- Cu₇Co₇Ga₂La₇Sr₁₀O₄₁ [P2₁]: ML-r²SCAN mean vibrational frequency 290 cm^-1
- Mn₃Ga₂SiIr₁₂Ru₆ [P2₁/c]: ML-r²SCAN absolute spin polarisation at the Fermi level 0.0 %